Neural-network predictions for possibly hypothetical materials (not simulated directly).

crystal & functional & work of separation without relaxation [J m-2] \\
\hline
NbSe2–monolayer ZrNCl interface & ML-r²SCAN+rVV10 & 0.23 \\
IrTe2–monolayer WSSe (Se side down) interface & ML-r²SCAN+rVV10 & 0.31 \\
monolayer GaTe on Nb2CS2 & ML-r²SCAN+rVV10 & 0.27 \\
monolayer SnO on TiSe2 & ML-r²SCAN+rVV10 & 0.24 \\
monolayer HfS2 on TaC(100) & ML-r²SCAN+rVV10 & 1.04 \\
MoSi2 (110)–monolayer antimonene interface & ML-r²SCAN+rVV10 & 1.38 \\
monolayer phosphorene on TaSe2 & ML-r²SCAN+rVV10 & 0.30 \\
MoSi2 (110)–monolayer GaS interface & ML-r²SCAN+rVV10 & 0.58 \\
monolayer PdS2 on Zn(10-10) & ML-r²SCAN+rVV10 & 0.44 \\
Hf (0001)–monolayer α-In2Se3 (octahedral In down) interface & ML-r²SCAN+rVV10 & 6.13 \\
PdBi2–monolayer GaS interface & ML-r²SCAN+rVV10 & 0.25 \\
HfN (100)–monolayer GaS interface & ML-r²SCAN+rVV10 & 1.91 \\
monolayer MoSSe (Se side down) on As(0001) & ML-r²SCAN+rVV10 & 0.26 \\
Cu (111)–monolayer ZrSe2 interface & ML-r²SCAN+rVV10 & 1.04 \\
Ag (110)–monolayer GaSe interface & ML-r²SCAN+rVV10 & 0.53 \\
monolayer ZrS2 on Ga(010) & ML-r²SCAN+rVV10 & 0.86 \\